Machine-learning estimates, not calculations

Within ML-estimated r²SCAN+rVV10, Fd-3m MgCu2(110) on Pna21 BeSiN2(010) (remark: this method failed a lab check: work of separation) is found to have a work of separation (WoS) of 1.9 J/m2.
Pm-3m MgAg(110) on P63/mmc Ti(0001) was studied in ML-estimated r²SCAN+rVV10, where its work of separation (WoS) equals 2.8 J/m2.
Pm-3m TmAu(100) on P21/c TaON(100) was studied in ML-estimated r²SCAN+rVV10 (remark: this method failed a lab check: work of separation), where its work of separation (WoS) equals 2.9 J/m2.
P3121 IrGe4(10-11) on I4/mmm OsAl2(001) was studied in ML-estimated r²SCAN+rVV10 (remark: this method failed a lab check: work of separation), where its work of separation (WoS) equals 2.6 J/m2.
P4/nmm PrSF(001) on Pnma YCuS2(100) was studied in ML-estimated r²SCAN+rVV10, where its work of separation (WoS) equals 0.8 J/m2.
I4/mcm Ta2B(001) on Fm-3m LaN(100) was studied in ML-estimated r²SCAN+rVV10 (remark: this method failed a lab check: work of separation), where its work of separation (WoS) equals 2.4 J/m2.
Pnma Cd2GeAs4(001) on I-42d CaGeN2(110) was studied in ML-estimated r²SCAN+rVV10, where its work of separation (WoS) equals 0.9 J/m2.
Pm-3n Nb3Ge(100) on P-3m1 Sb2Te(0001) was studied in ML-estimated r²SCAN+rVV10, where its work of separation (WoS) equals 2.2 J/m2.
Imma BaAg2(121) on P6_3/mmc Er(0001) was studied in ML-estimated r²SCAN+rVV10, where its work of separation (WoS) equals 1.8 J/m2.
Within ML-estimated r²SCAN+rVV10, I-42d CuInS2(101) on R-3m B6P(01-12) is found to have a work of separation (WoS) of 2.2 J/m2.
P-3m1 BaMg2Bi2(0001) on P-3m1 SrMg2Sb2(0001) was studied in ML-estimated r²SCAN+rVV10, where its work of separation (WoS) equals 1.3 J/m2.
Within ML-estimated r²SCAN+rVV10, R-3m Sb(01-15) on P6_3/m Nb3Te4(10-10) is found to have a work of separation (WoS) of 0.8 J/m2.
Ni(001) on MoO3(100) (molybdite structure) was studied in ML-estimated r²SCAN+rVV10 (remark: this method failed a lab check: a work of adhesion's change between two substrates), where its interfacial cleavage energy equals 1.6 J/m2.
Within ML-estimated r²SCAN+rVV10, Zr(0001) in contact with B-type pentoxide-type Nb2O5(100) (remark: this method failed a lab check: a work of adhesion's change between two substrates) is found to have an interfacial cleavage energy of 4.3 J/m2.
Within ML-estimated r²SCAN+rVV10, I4/mmm Bi2O2Se(103) on P4/nmm TmOI(001) is found to have a work of separation (WoS) of 0.3 J/m2.
Within ML-estimated r²SCAN+rVV10, Pm-3m ZrRu(100) on P4/mmm CoPt(101) is found to have a work of separation (WoS) of 4.8 J/m2.
Within ML-estimated r²SCAN+rVV10, Pnnm Pd2B(101) on P6_3/mmc Ru(10-10) is found to have a work of separation (WoS) of 4.2 J/m2.
Im-3m Nb(100) on P6_3/mmc BaAgP(0001) was studied in ML-estimated r²SCAN+rVV10 (remark: this method failed a lab check: work of separation), where its work of separation (WoS) equals 0.7 J/m2.
I4_1md NbAs(001) on Fm-3m Rb2PtCl6(111) was studied in ML-estimated r²SCAN+rVV10 (remark: this method failed a lab check: work of separation), where its work of separation (WoS) equals 1.6 J/m2.
Within ML-estimated r²SCAN+rVV10, P6/mmm TiB2(10-11) on Fm-3m LuS(100) is found to have a work of separation (WoS) of 1.8 J/m2.
P6/mmm AlB2(10-11) on Cmcm Pd3S(111) was studied in ML-estimated r²SCAN+rVV10, where its work of separation (WoS) equals 3 J/m2.
Within ML-estimated r²SCAN+rVV10, P21/m HfSe3(10-1) on Fm-3m K2S(110) is found to have a work of separation (WoS) of 0.6 J/m2.
Within ML-estimated r²SCAN+rVV10, P3_121 AlPO4(10-10) on Pca2_1 HfO2(210) is found to have a work of separation (WoS) of 1.7 J/m2.
Within ML-estimated r²SCAN+rVV10, Al(111) in contact with Sc-ended aluminium diboride-type ScB2(0001) (remark: this method has passed no lab check, and failed one on pairs that react) is found to have an interfacial cleavage energy of 2.8 J/m2.
Within ML-estimated r²SCAN+rVV10, Pmc2_1 ScAlN2(010) [wurtzite (10-10)] on Fm-3m KCl(100) is found to have a work of separation (WoS) of 0.7 J/m2.
Within ML-estimated r²SCAN+rVV10, P-31m BaSb2O6(11-20) on R-3m Ba3P2O8(0001) is found to have a work of separation (WoS) of 0.5 J/m2.
Within ML-estimated r²SCAN+rVV10, Fm-3m LaBi(100) on Fm-3m NdTe(100) is found to have a work of separation (WoS) of 1.3 J/m2.
I4mm BaSrTi2O6(110) [perovskite (100)] on Pnma SrZrO3(101) was studied in ML-estimated r²SCAN+rVV10, where its work of separation (WoS) equals 3 J/m2.
Pnma YF3(101) on P21/m Zn3Mo2O9(001) was studied in ML-estimated r²SCAN+rVV10, where its work of separation (WoS) equals 0.8 J/m2.
Pm-3m K3AuO(110) on Ia-3 Y2O3(110) was studied in ML-estimated r²SCAN+rVV10, where its work of separation (WoS) equals 1.3 J/m2.
P4/mbm Mo3B2(110) on P-3m1 SrMg2Bi2(0001) was studied in ML-estimated r²SCAN+rVV10 (remark: this method failed a lab check: work of separation), where its work of separation (WoS) equals 1.9 J/m2.
Within ML-estimated r²SCAN+rVV10, Pm-3n Nb3Pt(110) on I-4 Cu2ZnSnS4(100) (remark: this method failed a lab check: work of separation) is found to have a work of separation (WoS) of 3.1 J/m2.